These calculated values have been blurred a little, so none is exact

Task: estimate the approximate HSE06 result for Mg on Hf's site next to Nb on Hf's site in monoclinic HfO2 (P21/c).
Answer: -2/-3 charge-state transition energy above the VBM 6.12 eV

Q: What does approximate HSE06 give for C at a site normally held by O with N substituting for O as its nearest neighbour in HfZrO4 (Pc) (an ordered alloy) (remark: C_O–N_O(+5) may not be converged; a level of C_O–N_O may be missing)?
A: The transition level above valence band (+5/+3) is 2.28 eV.